tetragonal scandium iridium silicide ScIr₂Si₂ (I4/mmm, no. 139) by ML-r2SCAN -> modulus of elasticity 260 GPa
tetragonal indium oxyfluoride (P4₁2₁2, no. 92) by ML-r2SCAN+rVV10 -> modulus of elasticity 108 GPa
rhombohedral titanium platinum gallium antimonide Ti₂Pt₂GaSb (R3m, no. 160) by ML-r2SCAN -> modulus of elasticity 163 GPa
Y3Pd4Al7 (C2/m) by ML-r2SCAN -> modulus of elasticity 120 GPa
orthorhombic magnesium scandium oxide MgSc₂O₄ (Imma, no. 74) by ML-r2SCAN+U -> modulus of elasticity 209 GPa
trigonal zinc nickel iridium oxide ZnNiIrO₆ (P-31c, no. 163) by ML-r2SCAN -> modulus of elasticity 168 GPa
Hf3WC4 (R-3m) by ML-PBEsol -> modulus of elasticity 509 GPa
SiAlBi2 (I-42d) by ML-r2SCAN+rVV10 -> modulus of elasticity 37.0 GPa